SrHf0.5Sn0.5O3/LaScO3 on K0.5Ag0.5TaO3(001)
functional: an ML model of a dielectric-dependent hybrid + SOC
remark: this method failed a lab check
conduction band offset Ec(second layer) − Ec(first layer): 0.01 eV

BiAl0.75Sc0.25O3/LaGaO3 on LaAl0.75Ga0.25O3(001)
functional: an ML model of a dielectric-dependent hybrid + SOC
remark: this method failed a lab check
conduction band offset Ec(second layer) − Ec(first layer): 1.46 eV

Na0.5Ag0.5TaO3/SrTiO3 (substrate: NdScO3(001))
functional: an ML model of a dielectric-dependent hybrid + SOC
remark: this method failed a lab check
conduction band offset Ec(second layer) − Ec(first layer): -0.24 eV

β-Al0.75Ga1.25O3/β-Al0.25In0.25Ga1.5O3 on β-Al1.5Ga0.5O3(−201)
functional: an ML model of a dielectric-dependent hybrid + SOC
remark: this method failed a lab check
conduction band offset Ec(second layer) − Ec(first layer): -0.61 eV

KNbO3/KTa0.25Nb0.75O3 (substrate: SrTiO3(001))
functional: an ML model of a dielectric-dependent hybrid + SOC
remark: this method failed a lab check
conduction band offset Ec(second layer) − Ec(first layer): 0.09 eV

YGa0.75Lu0.25O3/Sr0.5Pb0.5TiO3 on LaAlO3(001)
functional: an ML model of a dielectric-dependent hybrid + SOC
remark: this method failed a lab check
conduction band offset Ec(second layer) − Ec(first layer): -2.66 eV

CaZrO3/SrGeO3 on NaTaO3(001)
functional: an ML model of a dielectric-dependent hybrid + SOC
remark: this method failed a lab check
conduction band offset Ec(second layer) − Ec(first layer): -3.48 eV

Sr0.5Pb0.5Sn0.75Ti0.25O3/KNbO3 (substrate: LaScO3(001))
functional: an ML model of a dielectric-dependent hybrid + SOC
remark: this method failed a lab check
conduction band offset Ec(second layer) − Ec(first layer): -1.58 eV

β-Al0.5In0.25Ga1.25O3/β-Al1.5In0.25Ga0.25O3 (substrate: β-AlIn0.25Ga0.75O3(−201))
functional: an ML model of a dielectric-dependent hybrid + SOC
remark: this method failed a lab check
conduction band offset Ec(second layer) − Ec(first layer): 0.73 eV

SrZrO3/KNbO3 (substrate: SrTiO3(001))
functional: an ML model of a dielectric-dependent hybrid + SOC
remark: this method failed a lab check
conduction band offset Ec(second layer) − Ec(first layer): -2.63 eV

β-AlGaO3/β-Al1.5In0.5O3 on β-In0.25Ga1.75O3(−201)
functional: an ML model of a dielectric-dependent hybrid + SOC
remark: this method failed a lab check
conduction band offset Ec(second layer) − Ec(first layer): 0.26 eV

KTa0.75Nb0.25O3/Ba0.5Ca0.5TiO3 (substrate: LaIn0.5Lu0.5O3(001))
functional: an ML model of a dielectric-dependent hybrid + SOC
remark: this method failed a lab check
conduction band offset Ec(second layer) − Ec(first layer): 0.01 eV

PbTiO3/PbZr0.5Sn0.5O3 (substrate: Ba0.5Pb0.5TiO3(001))
functional: an ML model of a dielectric-dependent hybrid + SOC
remark: this method failed a lab check
conduction band offset Ec(second layer) − Ec(first layer): 0.49 eV

BaTi0.5Ge0.5O3/BaZrO3 (substrate: PrScO3(001))
functional: an ML model of a dielectric-dependent hybrid + SOC
remark: this method failed a lab check
conduction band offset Ec(second layer) − Ec(first layer): 0.67 eV

β-AlIn0.5Ga0.5O3/β-Al1.5In0.25Ga0.25O3 (substrate: β-Al2O3(−201))
functional: an ML model of a dielectric-dependent hybrid + SOC
remark: this method failed a lab check
conduction band offset Ec(second layer) − Ec(first layer): 0.84 eV

YScO3/YInO3 (substrate: NaSbO3(001))
functional: an ML model of a dielectric-dependent hybrid + SOC
remark: this method failed a lab check
conduction band offset Ec(second layer) − Ec(first layer): -1.69 eV

KSbO3/LaAl0.25Sc0.75O3 on Ca0.5Pb0.5HfO3(001)
functional: an ML model of a dielectric-dependent hybrid + SOC
remark: this method failed a lab check
conduction band offset Ec(second layer) − Ec(first layer): 3.95 eV

PbTiO3/KTa0.5Nb0.5O3 on SrTiO3(001)
functional: an ML model of a dielectric-dependent hybrid + SOC
remark: this method failed a lab check
conduction band offset Ec(second layer) − Ec(first layer): -0.25 eV

KNb0.25Sb0.75O3/PbHfO3 on PrScO3(001)
functional: an ML model of a dielectric-dependent hybrid + SOC
remark: this method failed a lab check
conduction band offset Ec(second layer) − Ec(first layer): 1.84 eV

LaAl0.5Sc0.5O3/BaTiO3 (substrate: BiInO3(001))
functional: an ML model of a dielectric-dependent hybrid + SOC
remark: this method failed a lab check
conduction band offset Ec(second layer) − Ec(first layer): -2.83 eV

YLuO3/PbSnO3 (substrate: Ba0.5Pb0.5TiO3(001))
functional: an ML model of a dielectric-dependent hybrid + SOC
remark: this method failed a lab check
conduction band offset Ec(second layer) − Ec(first layer): -3.20 eV

β-In0.25Ga1.75O3/β-Al0.25In0.25Ga1.5O3 (substrate: β-AlGaO3(001))
functional: an ML model of a dielectric-dependent hybrid + SOC
remark: this method failed a lab check
conduction band offset Ec(second layer) − Ec(first layer): 0.19 eV

KTa0.75Nb0.25O3/KTa0.5Sb0.5O3 (substrate: SrSnO3(001))
functional: an ML model of a dielectric-dependent hybrid + SOC
remark: this method failed a lab check
conduction band offset Ec(second layer) − Ec(first layer): 0.96 eV

PbHf0.75Sn0.25O3/LaSc0.5In0.5O3 on SrZrO3(001)
functional: an ML model of a dielectric-dependent hybrid + SOC
remark: this method failed a lab check
conduction band offset Ec(second layer) − Ec(first layer): 2.26 eV

BaTi0.5Ge0.5O3/Sr0.5Pb0.5TiO3 (substrate: SrHfO3(001))
functional: an ML model of a dielectric-dependent hybrid + SOC
remark: this method failed a lab check
conduction band offset Ec(second layer) − Ec(first layer): -0.56 eV

AgTa0.75Nb0.25O3/PbHf0.5Ti0.5O3 on Ba0.5Sr0.5TiO3(001)
functional: an ML model of a dielectric-dependent hybrid + SOC
remark: this method failed a lab check
conduction band offset Ec(second layer) − Ec(first layer): 0.57 eV

Ca0.5Pb0.5HfO3/SrSnO3 (substrate: Sr0.5Pb0.5TiO3(001))
functional: an ML model of a dielectric-dependent hybrid + SOC
remark: this method failed a lab check
conduction band offset Ec(second layer) − Ec(first layer): -1.57 eV

β-Al0.75In0.25GaO3/β-Al0.5In0.25Ga1.25O3 on β-Al0.75In0.5Ga0.75O3(010)
functional: an ML model of a dielectric-dependent hybrid + SOC
remark: this method failed a lab check
conduction band offset Ec(second layer) − Ec(first layer): -0.27 eV

BiAl0.75Sc0.25O3/NaSbO3 (substrate: PbGeO3(001))
functional: an ML model of a dielectric-dependent hybrid + SOC
remark: this method failed a lab check
conduction band offset Ec(second layer) − Ec(first layer): -1.11 eV

β-Al0.25In0.5Ga1.25O3/β-Al0.75Ga1.25O3 (substrate: β-Al1.25In0.25Ga0.5O3(010))
functional: an ML model of a dielectric-dependent hybrid + SOC
remark: this method failed a lab check
conduction band offset Ec(second layer) − Ec(first layer): 1.16 eV

Y0.5Bi0.5Sc0.75Lu0.25O3/NaSbO3 on BaZr0.75Ti0.25O3(001)
functional: an ML model of a dielectric-dependent hybrid + SOC
remark: this method failed a lab check
conduction band offset Ec(second layer) − Ec(first layer): -2.81 eV

K0.5Na0.5Ta0.5Sb0.5O3/LaAl0.5Y0.5O3 on SrTiO3(001)
functional: an ML model of a dielectric-dependent hybrid + SOC
remark: this method failed a lab check
conduction band offset Ec(second layer) − Ec(first layer): 1.82 eV